# Properties predicted by machine learning for known or invented materials (not first-principles results)

ML-DFT-r2SCAN gives HfO₂ covered by Zn₃Ni, interfacial oxygen 4.5 nm⁻² (remark: a learned potential made the glass) a W_sep (unrelaxed) of 3.0 J/m².